ML estimates for real and hypothetical materials (not simulated directly)

Formula; Symmetry; System; Theory; Defect formation energy [eV]
trigonal TaTe₂; P-3m1; neutral missing tantalum atom, Ta-rich limit; ML-r2SCAN+rVV10; 1.63
tetragonal CoLiSn; P4/nmm; neutral missing tin atom, Sn-rich limit; ML-DFT (r2SCAN); 2.12
orthorhombic Ca₂Ni₇P₄; Pmn2₁; neutral missing nickel atom, Ni-rich limit; ML-r2SCAN+rVV10; 0.77
trigonal Ca₂Au₆In; P-3m1; neutral missing calcium atom, Ca-rich limit; ML-DFT (r2SCAN); 3.12
rhombohedral ScAu₃Al₇; R-3c; neutral missing aluminum atom, Al-rich limit; ML-DFT (r2SCAN); 1.59
Y2Ti3Co3C8; I4mm; neutral C vacancy, C-rich; ML-DFT (r2SCAN); 0.45
orthorhombic MnTaS₄; Pmn2₁; neutral missing sulfur atom, S-rich limit; ML-r2SCAN+rVV10; 1.29
orthorhombic Ca₆RhAu₂; Immm; neutral missing gold atom, Au-rich limit; ML-DFT (r2SCAN); 1.82
α-AlAsO₄; -; neutral missing oxygen atom, O-rich limit; ML-DFT (r2SCAN); 3.22
orthorhombic RuSb₂; Pnnm; neutral missing antimony atom, Sb-rich limit; ML-DFT (r2SCAN); 3.60
monoclinic Hf₅ZrC₆; C2/m; neutral missing carbon atom, C-rich limit; ML-DFT (r2SCAN); 1.24
AgZn2AlTeS3; Pmn21; neutral Ag vacancy, Ag-rich; ML-r2SCAN+rVV10; 0.96
monoclinic Sr₂Pd₂ThS₅; C2/m; neutral missing sulfur atom, S-rich limit; ML-DFT (r2SCAN); 2.31
cubic Ge; Pm-3n; neutral germanium vacancy, Ge-rich limit; ML-DFT (r2SCAN); 2.64
rhombohedral Sr₉Ca₃La₁₂Y₄O₃₆; R3; neutral missing oxygen atom, O-rich limit; ML-DFT (r2SCAN); 6.61
tetragonal Pb₂ZrSiO₆; P4mm; neutral missing silicon atom, Si-rich limit; ML-DFT (r2SCAN); 11.90